Values estimated by a neural network for possibly hypothetical materials (not first-principles results):

Task: estimate the ML-r²SCAN with HSE06 band edges result for a chlorine-on-oxygen substitution in gallium tantalate [P2/c, No. 13] (remark: further charges may be stable).
Answer: (+/0) donor level above the valence band 4.48 eV

Q: What does ML-r²SCAN+rVV10 with HSE06 band edges give for a vanadium-on-cadmium substitution in HgCdTeSe [R3m, No. 160] (remark: further charges may be stable)?
A: The (+/0) donor level above the valence band is 0.26 eV.

Task: estimate the ML-r²SCAN with HSE06 band edges result for a cobalt-on-magnesium substitution in MgS2O5 [Pbcn, No. 60] (remark: further charges may be stable).
Answer: (+/0) donor level above the valence band 0.90 eV

Q: What does ML-r²SCAN with HSE06 band edges give for a nickel-on-copper substitution in Cu2CdSnSe3S [Cm, No. 8] (remark: further charges may be stable)?
A: The (+/0) donor level above the valence band is 0.53 eV.

Q: What does ML-DFT-r2SCAN give for an arsenic-on-silicon substitution in silicon dioxide [P3221, No. 154] (remark: further charges may be stable)?
A: The (+/0) donor level above the valence band is 4.23 eV.

Q: What does ML-r²SCAN+rVV10 with HSE06 band edges give for a barium-on-strontium substitution in Sr2ZnBiP [P21/m, No. 11] (remark: further charges may be stable)?
A: The (+/0) donor level above the valence band is 0.01 eV.

Task: estimate the ML-r²SCAN+rVV10 with HSE06 band edges result for Cl on S's site in AlGaS2 [Pm] (remark: further charges may be stable).
Answer: (+/0) donor level above the valence band 1.60 eV

Task: estimate the ML-DFT-HSE06 result for a phosphorus-on-tellurium substitution in Ag2CdSiTe2Se2 [C2, No. 5] (remark: further charges may be stable).
Answer: (+/0) donor level above the valence band 0.01 eV